Output of a DFT surrogate for real and hypothetical materials (not calculations).

When a Hᵢ center in lithium copper titanium telluride LiCu₃TiTe₄ in P-43m is calculated with an ML model of the study of a defect (r²SCAN, against HSE06's band edges) (remark: further charges may be stable), the E_form (mid-gap Fermi level, growth conditions favoring the defect) is 1.8 eV.
When a V_Al center in AlTeSe₃ in P-31m (in the growth environment that most promotes this defect) is calculated with ML-r²SCAN+rVV10 with HSE06 band edges (remark: further charges may be stable), the defect formation energy at mid-gap is 0.5 eV.
We ran ML-r²SCAN with HSE06 band edges on a Clᵢ center in cadmium sulfide CdS₂ in Pa-3 (in the growth environment that most promotes this defect) (remark: further charges may be stable) and found that its defect formation energy at mid-gap is 1.4 eV.
We ran ML-r²SCAN+rVV10 with HSE06 band edges on a S_Hf center in LiHfSbS₄ in Imma (in the growth environment that most promotes this defect) (remark: further charges may be stable) and found that its defect formation energy at mid-gap is 1.9 eV.
When a Sc_Al center in ordered Ga₀.₂₅Al₁.₇₅O₃ in R-3 (in the growth environment that most promotes this defect) is calculated with ML-r²SCAN with HSE06 band edges (remark: further charges may be stable), the defect formation energy at mid-gap is 1.1 eV.
We ran ML-r²SCAN with HSE06 band edges on a V_O center in ScAlO₃ (scandium aluminate) in R-3c (in the growth environment that most promotes this defect) (remark: further charges may be stable) and found that its defect formation energy at mid-gap is 0.5 eV.
When a K_Ba center in barium neodymium gallium oxide BaNdGaO₄ in P2₁2₁2₁ (in the growth environment that most promotes this defect) is calculated with ML-r²SCAN with HSE06 band edges (remark: further charges may be stable), the defect formation energy at mid-gap is -0.5 eV.
When a Ca_Cu center in CaCuSeF in P4/nmm (in the growth environment that most promotes this defect) is calculated with ML-r²SCAN with HSE06 band edges (remark: further charges may be stable), the defect formation energy at mid-gap is 3.4 eV.